| Crystal | Functional | Remark | Result |
|---|---|---|---|
| 4H-SiC with an a-Sn$_{0.6}$Si$_{0.4}$S$_2$ overlayer | ML-r2SCAN with hybrid band edges | a learned potential made the glass; this method failed a lab check | conduction band offset (Sn$_{0.6}$Si$_{0.4}$S$_2$ relative to 4H-SiC) 0.52 eV |
| ML MoS$_2$ with an a-Sr$_{0.6}$Ga$_{0.4}$O$_{1.2}$ overlayer | ML-r2SCAN with hybrid band edges | a learned potential made the glass; this method failed a lab check | conduction band offset (Sr$_{0.6}$Ga$_{0.4}$O$_{1.2}$ relative to MoS$_2$) 2.88 eV |
| amorphous Y0.6Lu0.4O1.5 on monolayer WSe2 | ML-r2SCAN with hybrid band edges | a learned potential made the glass; this method failed a lab check | conduction band offset (Y$_{0.6}$Lu$_{0.4}$O$_{1.5}$ relative to WSe$_2$) 2.68 eV |
| ML MoTe$_2$ with an a-Al$_{0.5}$Si$_{0.5}$O$_{0.39}$N$_{0.91}$ overlayer | ML-r2SCAN with hybrid band edges | a learned potential made the glass; this method failed a lab check | conduction band offset (Al$_{0.5}$Si$_{0.5}$O$_{0.39}$N$_{0.91}$ relative to MoTe$_2$) 1.41 eV |
| ML MoS$_2$ with an a-Zr$_{0.6}$Pr$_{0.4}$O$_{1.8}$ overlayer | ML-r2SCAN with hybrid band edges | a learned potential made the glass; this method failed a lab check; 4f levels left out | conduction band offset (Zr$_{0.6}$Pr$_{0.4}$O$_{1.8}$ relative to MoS$_2$) 3.02 eV |
| InGaAs$_2$ with an a-La$_{0.8}$Lu$_{0.2}$O$_{1.5}$ overlayer | ML-r2SCAN with hybrid band edges | a learned potential made the glass; this method failed a lab check | conduction band offset (La$_{0.8}$Lu$_{0.2}$O$_{1.5}$ relative to InGaAs$_2$) 2.74 eV |
| InAs with an a-Be$_2$Ga$_2$O$_5$ overlayer | ML-r2SCAN with hybrid band edges | a learned potential made the glass; this method failed a lab check | conduction band offset (Be$_2$Ga$_2$O$_5$ relative to InAs) 2.46 eV |
| GaN with an a-Hf$_{0.6}$Sr$_{0.4}$O$_{1.6}$ overlayer | ML-r2SCAN with hybrid band edges | a learned potential made the glass; this method failed a lab check | conduction band offset (Hf$_{0.6}$Sr$_{0.4}$O$_{1.6}$ relative to GaN) 1.91 eV |
| amorphous Al0.9B0.1N1 on monolayer MoTe2 | ML-r2SCAN with hybrid band edges | a learned potential made the glass; this method failed a lab check | conduction band offset (Al$_{0.9}$B$_{0.1}$N$_1$ relative to MoTe$_2$) 1.14 eV |
| GaAs with an a-Al$_{0.6}$Sm$_{0.4}$O$_{1.5}$ overlayer | ML-r2SCAN with hybrid band edges | a learned potential made the glass; this method failed a lab check; 4f levels left out | conduction band offset (Al$_{0.6}$Sm$_{0.4}$O$_{1.5}$ relative to GaAs) 2.14 eV |
| amorphous Ta0.7Pr0.3O2.2 on monolayer MoS2 | ML-r2SCAN with hybrid band edges | a learned potential made the glass; this method failed a lab check; 4f levels left out | conduction band offset (Ta$_{0.7}$Pr$_{0.3}$O$_{2.2}$ relative to MoS$_2$) 1.92 eV |
| GaN with an a-Si$_{0.6}$Sc$_{0.4}$O$_{1.54}$N$_{0.17}$ overlayer | ML-r2SCAN with hybrid band edges | a learned potential made the glass; this method failed a lab check | conduction band offset (Si$_{0.6}$Sc$_{0.4}$O$_{1.54}$N$_{0.17}$ relative to GaN) 2.98 eV |
| 4H-SiC with an a-Mg$_{0.8}$Nb$_{0.2}$O$_{1.11}$N$_{0.12}$ overlayer | ML-r2SCAN with hybrid band edges | a learned potential made the glass; this method failed a lab check | conduction band offset (Mg$_{0.8}$Nb$_{0.2}$O$_{1.11}$N$_{0.12}$ relative to 4H-SiC) -0.15 eV |
| GaN with an a-AlBO$_3$ overlayer | ML-r2SCAN with hybrid band edges | a learned potential made the glass; this method failed a lab check | conduction band offset (AlBO$_3$ relative to GaN) 3.80 eV |
| GaN with an a-Mg$_{0.7}$P$_{0.3}$O$_{1.45}$ overlayer | ML-r2SCAN with hybrid band edges | a learned potential made the glass; this method failed a lab check | conduction band offset (Mg$_{0.7}$P$_{0.3}$O$_{1.45}$ relative to GaN) 2.80 eV |
| GaN with an a-Tm$_{0.9}$La$_{0.1}$O$_{1.5}$ overlayer | ML-r2SCAN with hybrid band edges | a learned potential made the glass; this method failed a lab check; 4f levels left out | conduction band offset (Tm$_{0.9}$La$_{0.1}$O$_{1.5}$ relative to GaN) 1.44 eV |
| Ge$_7$Sn with an a-Al$_{0.5}$Sn$_{0.5}$O$_{1.5}$N$_{0.17}$ overlayer | ML-r2SCAN with hybrid band edges | a learned potential made the glass; this method failed a lab check | conduction band offset (Al$_{0.5}$Sn$_{0.5}$O$_{1.5}$N$_{0.17}$ relative to Ge$_7$Sn) 0.83 eV |
| 4H-SiC with an a-Sc$_{0.8}$Ti$_{0.2}$O$_{1.6}$ overlayer | ML-r2SCAN with hybrid band edges | a learned potential made the glass; this method failed a lab check | conduction band offset (Sc$_{0.8}$Ti$_{0.2}$O$_{1.6}$ relative to 4H-SiC) 0.18 eV |
| amorphous Ge0.6Si0.4O2 on GaAs | ML-r2SCAN with hybrid band edges | a learned potential made the glass; this method failed a lab check | conduction band offset (Ge$_{0.6}$Si$_{0.4}$O$_2$ relative to GaAs) 1.86 eV |
| amorphous Al0.6Ta0.4O1.9 on Ge | ML-r2SCAN with hybrid band edges | a learned potential made the glass; this method failed a lab check | conduction band offset (Al$_{0.6}$Ta$_{0.4}$O$_{1.9}$ relative to Ge) 2.29 eV |
| 4H-SiC with an a-Pr$_{0.8}$Be$_{0.2}$O$_{0.85}$N$_{0.37}$ overlayer | ML-r2SCAN with hybrid band edges | a learned potential made the glass; this method failed a lab check; 4f levels left out | conduction band offset (Pr$_{0.8}$Be$_{0.2}$O$_{0.85}$N$_{0.37}$ relative to 4H-SiC) -0.38 eV |
| amorphous Hf0.7Si0.3O1.45N0.36 on monolayer MoS2 | ML-r2SCAN with hybrid band edges | a learned potential made the glass; this method failed a lab check | conduction band offset (Hf$_{0.7}$Si$_{0.3}$O$_{1.45}$N$_{0.36}$ relative to MoS$_2$) 2.10 eV |
| amorphous Ga0.9Lu0.1O1.5 on 4H-SiC | ML-r2SCAN with hybrid band edges | a learned potential made the glass; this method failed a lab check | conduction band offset (Ga$_{0.9}$Lu$_{0.1}$O$_{1.5}$ relative to 4H-SiC) -0.89 eV |
| Si with an a-Er$_2$Ca$_2$O$_5$ overlayer | ML-r2SCAN with hybrid band edges | a learned potential made the glass; this method failed a lab check; 4f levels left out | conduction band offset (Er$_2$Ca$_2$O$_5$ relative to Si) 1.36 eV |